Estimated by a model fitted to DFT

4H-carborundum, Cl_C–Cl_i center by ML-estimated HSE06 hybrid DFT => binding energy of the complex (Cl_C^× + Cl_i′ ⇌ (Cl_C-Cl_i)′, positive means attraction) 1.29 eV
diamond cubic elemental silicon (Fd-3m), Se_Si–Na_i center by ML-HSE06 hybrid DFT => binding energy of the complex (Fermi energy at mid-gap, positive means attraction) 0.15 eV
HfO2 (hafnium(IV) oxide) (Pca21), C_O–Lu_Hf center by surrogate HSE06 hybrid DFT => binding energy of the complex (C_O^•••••• + Lu_Hf′ ⇌ (C_O-Lu_Hf)^•••••, positive means attraction) 1.22 eV